Machine-learning estimates, not calculations

compound; functional; remark; interfacial work of separation [J/m²]
tetragonal Ti5Se4(110)/tetragonal CaHBr(001) interface; ML-estimated r²SCAN+rVV10; this method failed a lab check: work of separation; 0.26
cubic DyH2(111)/cubic PrMg2(110) interface; ML-estimated r²SCAN+rVV10; -; 1.42
TiSi2(111) (Fddd)/cubic RbI(100) interface; ML-estimated r²SCAN+rVV10; this method failed a lab check: work of separation; 0.3
orthorhombic ScGe2(010)/rhombohedral BaGeF6(01-12) interface; ML-estimated r²SCAN+rVV10; this method failed a lab check: work of separation; 0.98
P42/mnm Ti2N(110) on Fd-3m Bi2Ir2O7(111); ML-estimated r²SCAN+rVV10; -; 4.68
orthorhombic Sr2Nb2O7(010)/tetragonal CuAlSe2(101) interface; ML-estimated r²SCAN+rVV10; -; 0.57
tetragonal NbP(001)/cubic ZrRh3(111) interface; ML-estimated r²SCAN+rVV10; -; 4.68
P6/mmm SrAg5(10-10) on I41/amd TiO2(101); ML-estimated r²SCAN+rVV10; this method failed a lab check: work of separation; 1.35
Fm-3m NbN(100) on P21/c LaVO4(001); ML-estimated r²SCAN+rVV10; this method failed a lab check: work of separation; 1.62
hexagonal Ti2GaC(0001)/hexagonal Ti(0001) interface; ML-estimated r²SCAN+rVV10; -; 4.39
cubic Co(100)/rhombohedral Zr3O(10-11) interface; ML-estimated r²SCAN+rVV10; -; 3.77
cubic PbS(100)/cubic NaF(100) interface; ML-estimated r²SCAN+rVV10; -; 0.29
C2/m MgMoO4(110) on I-42m Cu2ZnGeSe4(101); ML-estimated r²SCAN+rVV10; -; 0.27
Pm-3m HfIr3(111) on Fd-3m ScNi2(100); ML-estimated r²SCAN+rVV10; -; 4.5
Pm-3m CoGa(111) on P63/mmc Hf2S(0001); ML-estimated r²SCAN+rVV10; -; 4.83
cubic Cs(110)/cubic BN(110) interface; ML-estimated r²SCAN+rVV10; this method failed a lab check: work of separation; 0.84